Machine-learning estimates, not calculations

Task: estimate the ML-r2SCAN+rVV10 result for a film of WSi2(110) [I4/mmm] on ZnTiO3(0001) [R-3] (remark: this method failed a lab check: work of separation).
Answer: work of separation (WoS) 1.17 J m⁻²

Q: What does ML-r2SCAN+rVV10 give for a film of PtSb(10-11) [P6_3/mmc] on MgS(100) [Fm-3m] (remark: this method failed a lab check: work of separation)?
A: The work of separation (WoS) is 0.77 J m⁻².

Q: What does ML-r2SCAN+rVV10 give for a film of AlAs(110) [F-43m] on Ga2Se3(010) [Cc]?
A: The work of separation (WoS) is 1.41 J m⁻².

Task: estimate the ML-r2SCAN+rVV10 result for a film of La(110) [Fm-3m] on AlN(11-20) [P6_3mc] (remark: this method failed a lab check: work of separation).
Answer: work of separation (WoS) 1.97 J m⁻²

Task: estimate the ML-r2SCAN+rVV10 result for a film of LaMg2(110) [Fd-3m] on GaSb(110) [F-43m] (remark: this method failed a lab check: work of separation).
Answer: work of separation (WoS) 1.89 J m⁻²

Task: estimate the ML-r2SCAN+rVV10 result for a film of Pd3Te2(010) [Cmcm] on ZnSb(100) [Pbca] (remark: this method failed a lab check: work of separation).
Answer: work of separation (WoS) 1.1 J m⁻²

Task: estimate the ML-r2SCAN+rVV10 result for a film of TbZn(100) [Pm-3m] on V3Sb(111) [Pm-3n].
Answer: work of separation (WoS) 3.4 J m⁻²

Task: estimate the ML-r2SCAN+rVV10 result for a film of BaAg5(11-21) [P6/mmm] on Pd4Se(001) [P-42_1c].
Answer: work of separation (WoS) 2.91 J m⁻²